Estimates, from a fitted model

ML-estimated incompressibility [GPa]:
CaNi2P4CuGe: 107
BaGa12Fe4: 89
Ba3Fe2O6: 98
TaF2: 110
Y12HoNi11Si2: 79
ZrSiSe4: 34.9
GdMn2Sb2: 48.8
NW2: 382
SrAlI5: 12.5
Yb0.2Eu0.8B0.94: 57
Ni3Ga2O2: 149
TiCu1.9In3.1: 92
Na4Os24: 293
Ga5Rh: 98
Ti4In5Co2: 109
Y0.99Gd0.01Al2: 90
Al2W3C: 258
Tb5AgSb3: 71
CeMn7O12: 171
ordered Al0.5In0.5: 54
tetragonal SmFe0.25Ru0.75AsO0.92F0.08 (P4/nmm): 119
CaTa2F12: 27.3
NaGaS2: 36.0
Li3MnH5: 32.7
Yb3O8: 124
TbYbO3: 155
TaAsS: 138
Tm2ZrO5: 152
BiTeH: 26.6
PrOs4Pt12: 261
HfS1.94O0.06: 37.8
Cd0.7Zn0.3O: 138